Approximate values from a learned model for real and hypothetical materials

Within ML-r2SCAN+U+rVV10 and HSE06, trigonal In₃Tl₂Br₁₅ (space group P312) is found to have a largest thickness-shear coupling k² of 1.2 %.